Machine-learning estimates, not calculations

With ML-estimated r²SCAN+rVV10, we obtain for the interface between Y(0001) and ZrN(110) (remark: this method has passed no lab check, and failed one on pairs that react) a work of interfacial separation per unit area of 3.47 J/m^2.
With ML-estimated r²SCAN+rVV10, we obtain for a film of body-centered cubic W(100) on Ni3Se2(10-11) an interface separation energy of 3.24 J/m^2.
With ML-estimated r²SCAN+rVV10, we obtain for a film of Mo(100) on HfS2(0001) (remark: this method failed a lab check: work of separation) an interface separation energy of 2.15 J/m^2.
With ML-estimated r²SCAN+rVV10, we obtain for the interface between NiAl(110) and PbWO4(001) (remark: this method failed a lab check: a work of adhesion's change between two substrates) a work of interfacial separation per unit area of 0.72 J/m^2.
Calculations on a film of Ti3O(0001) on Mo2N(001) with ML-estimated r²SCAN+rVV10 yield an interface separation energy of 4.71 J/m^2.
Calculations on P63/mmc Hf2S(10-10) on R3m BaTiO3(11-20) with ML-estimated r²SCAN+rVV10 (remark: this method failed a lab check: work of separation) yield an interface separation energy of 1.21 J/m^2.
With ML-estimated r²SCAN+rVV10, we obtain for P21/m TiS3(10-1) on R-3c Al2O3(0001) an interface separation energy of 0.53 J/m^2.
Calculations on a film of Co2B(101) on Mo5Si3(100) with ML-estimated r²SCAN+rVV10 yield an interface separation energy of 4.74 J/m^2.
Calculations on a film of Pd7Se4(110) on CrB(111) with ML-estimated r²SCAN+rVV10 yield an interface separation energy of 2.51 J/m^2.
Calculations on a film of InBi(001) on BaTe(100) with ML-estimated r²SCAN+rVV10 (remark: this method failed a lab check: work of separation) yield an interface separation energy of 0.39 J/m^2.
With ML-estimated r²SCAN+rVV10, we obtain for a film of PtCoO2(01-12) on RbLaSe2(10-14) (remark: this method failed a lab check: work of separation) an interface separation energy of 0.89 J/m^2.
Calculations on a film of Nb4AlC3(0001) on BaS(100) with ML-estimated r²SCAN+rVV10 (remark: this method failed a lab check: work of separation) yield an interface separation energy of 1.17 J/m^2.
With ML-estimated r²SCAN+rVV10, we obtain for a film of MgAg(100) on CuCl(100) (remark: this method failed a lab check: work of separation) an interface separation energy of 1.29 J/m^2.
Calculations on Fm-3m Cu(100) on R-3m RbPrSe2(10-14) with ML-estimated r²SCAN+rVV10 (remark: this method failed a lab check: work of separation) yield an interface separation energy of 1 J/m^2.
Calculations on a film of Nb5B6(010) on Sm2O2Te(101) with ML-estimated r²SCAN+rVV10 (remark: this method failed a lab check: work of separation) yield an interface separation energy of 2.14 J/m^2.
With ML-estimated r²SCAN+rVV10, we obtain for a film of GaAs(100) on MgSiAs2(001) an interface separation energy of 1.89 J/m^2.